Machine-learning estimates, not calculations

With surrogate HSE06, we obtain for interstitial Mn next to interstitial O in diamond (C) a Fermi-level-dependent binding energy at the valence band's top of 1.87 eV.

With ML-predicted HSE06, we obtain for the nearest-neighbour pair of In at a site normally held by Sn and substitutional I on the O site in litharge-type SnO a binding energy (positive if they attract) (I_O(+1) + In_Sn(-1) → I_O–In_Sn(0)) of 0.41 eV.